These calculated values have been blurred a little, so none is exact.

For the Rh2Sn/AlN(000-1) contact (remark: this method failed its lab check), the φBp at the approximate r2SCAN with HSE06 band edges level of theory is about 1.9 eV.
If approximate HSE06 + spin-orbit coupling is used for sample 13 of Si0.5Ge0.5 contacted by amorphous Ti0.50(Si,Ge)0.50 with the Si atom at site 1 of plane 2 (adjacent to 1 Ge and 3 Si) replaced by Sn, the resulting change in electron Schottky barrier height is 0.1 eV.
Approximate r2SCAN meta-GGA predicts the Arrhenius activation energy for diffusion for Zr migration by the vacancy mechanism in Pt (Fm-3m, fcc, on Pt's site, paired with a vacancy of Pt) to be about 1.82 eV.
Based on approximate r2SCAN (VASP, unrelaxed, k points: 4), the change in electron Schottky barrier height for P for Ge in plane 5 (site 3, with 2 Ge and 2 Si as neighbours) at a contact of amorphous Ti0.50(Si,Ge)0.50 on Si0.5Ge0.5, sample 22 is estimated at about -0.81 eV.
Approximate r2SCAN+rVV10 puts the unrelaxed interfacial cleavage energy for the Re(0001)/1L Bi2Te3 contact at 1.96 J/m^2.
When the Al-Al pair (Al_Mg–Al_Mg) in MgO (Fm-3m) (remark: at or just beyond a band edge in HSE06) is treated with approximate HSE06 hybrid DFT, the transition level (+2/0) above Ev is 6.7 eV.
Our approximate HSE06 + spin-orbit coupling estimate of the conduction band lineup (second layer measured from the first layer) for the GaSb0.9375As0.0625/InSb0.0625As0.9375 heterojunction on a (001) InAs substrate is about -1.0 eV.
The approximate PBE0 number for the acceptor level (0/-1) above Ev of the Zr-Zr pair (Zr_Hf–Zr_Hf) in HfO2 (Pca21) is about 5.97 eV.
The approximate r2SCAN+rVV10 with HSE06 band edges data give the valence band lineup (bottom layer measured from the top layer) for LaOCl on SiH (remark: this method failed a lab check: barrier for holes) as 2.47 eV.
The predicted φBp for InGaN2(010) [wurtzite (10-10)] covered by Pt(111) (remark: this method failed a lab check: a barrier's change between two metals on one substrate), using approximate r2SCAN+rVV10 with HSE06 band edges, is 1.0 eV.
The approximate r2SCAN meta-GGA functional places the segregation energy relative to bulk germanium for the Ge/Si(001) heterostructure with an interfacial Ge or Si atom replaced by Be (0.84×10¹⁴ per cm²) at 0.2 eV.
Approximate HSE06 hybrid DFT pair binding energy for neutral defects (positive means attraction) for Ga on Si's site next to Pt on Si's site in diamond cubic Si (Fd-3m): about 0.6 eV.
Within the approximate r2SCAN (VASP, relaxed, k points: 4) approximation, the segregation energy ΔE_seg vs. bulk for S for Si in plane 1 (site 1, with 2 Ge and 2 Si as neighbours) at a contact of amorphous Ti0.50(Si,Ge)0.50 on Si0.5Ge0.5, sample 11 takes the value about -1.9 eV.
Turning to a SrSiO3(11-1)/ZnTe(110) junction, the approximate r2SCAN+rVV10 with HSE06 band edges conduction band lineup (film measured from the substrate) amounts to 0.91 eV.
Checked the approximate HSE06 hybrid DFT pair binding energy for neutral defects (positive means attraction) for the Si-Si pair (Si_C–Si_C) in diamond (C) and got about -2.89 eV.
According to approximate r2SCAN+rVV10 with HSE06 band edges, the valence band lineup (bottom layer measured from the top layer) for a vertical SrFI/HfS2 heterostructure of monolayers (remark: this method failed a lab check: barrier for holes) equals 0.10 eV.
